Machine-learning estimates, not calculations

Calculations on substitutional Li on the W sublattice beside Br in place of one S atom in bulk 2H-WS2 with ML-predicted HSE06 yield a neutral binding energy of 2.58 eV.